compound; symmetry; functional; (e31,f²/ε)_max [GPa]
ordered BeTe0.8Se0.2; R3m, no. 160; ML-r²SCAN; 0.87
AuBi3Se6; C2, no. 5; ML-r2SCAN+rVV10 and r2SCAN; 4.29
Be2SiAs2Te; I-4m2, no. 119; ML-r2SCAN+rVV10 and r2SCAN; 0.59
TiPO4; Pmn2_1, no. 31; ML-r2SCAN+U and HSE06; 2.01
Si3Ge2As3S3; Pmm2, no. 25; ML-r²SCAN; 0.20
Er2Mo3O12; Pba2, no. 32; ML-r²SCAN; 0.49
ZrV2O6; Cm, no. 8; ML-r2SCAN+U and HSE06; 12.28
KInAs4; Fdd2, no. 43; ML-r2SCAN+rVV10 and r2SCAN; 0.39
ordered Cd0.6Zn0.4S0.2Se0.8; Imm2, no. 44; ML-r2SCAN+rVV10 and r2SCAN; 0.67
Sm2Be2SiO7; P-62c, no. 190; ML-r²SCAN; 2.71
Al2SiTe; I-42d, no. 122; ML-r2SCAN+rVV10 and r2SCAN; 0.36
ZrAs2O6; Cm, no. 8; ML-r2SCAN+U and HSE06; 3.15
Cd2SeO; I-42d, no. 122; ML-r2SCAN+rVV10 and r2SCAN; 3.46
ordered Mg0.5Hg0.5CoSe2; I-42m, no. 121; ML-r2SCAN+rVV10 and r2SCAN; 0.37
Y3Al2F20; Fdd2, no. 43; ML-r2SCAN and HSE06; 0.32
Zn2Mo3O8; P63mc; ML-r2SCAN+U and HSE06; 0.47
Cu3TaSe3S; R3m; ML-r²SCAN; 0.42
PbGe4O9; C2, no. 5; ML-r²SCAN; 12.68
Hf3Zn3WC3N12; R32; ML-r²SCAN; 1.47
Pb4MnO6; Cc; ML-r²SCAN; 1.97
TiMn2O6; Cm; ML-r2SCAN+U and HSE06; 3.34
LaAsSe3; Pna2_1, no. 33; ML-r²SCAN; 1.29
TiV2WO10; Pc; ML-r²SCAN; 1.29
AgInSiTe4; I-4, no. 82; ML-r2SCAN+rVV10 and r2SCAN; 0.26
LiBa4GaSb4; P2_1, no. 4; ML-r2SCAN+rVV10 and r2SCAN; 0.51
Te2MoO7; Pmn2_1, no. 31; ML-r2SCAN+rVV10 and r2SCAN; 2.99
Cd2SeC; I-42d, no. 122; ML-r2SCAN+rVV10 and r2SCAN; 0.67
RbMgCl3; Pna2_1, no. 33; ML-r2SCAN+rVV10 and r2SCAN; 0.65
RbSnAs; P6_3mc, no. 186; ML-r2SCAN+rVV10 and r2SCAN; 0.32
Mg2ZnTe2S; Cmc2_1, no. 36; ML-r²SCAN; 0.74
Ba3(GaO3)(PO4); P6_3mc, no. 186; ML-r²SCAN; 0.28
ordered ZnTe0.75Se0.25; P-43m, no. 215; ML-r2SCAN+rVV10 and r2SCAN; 0.00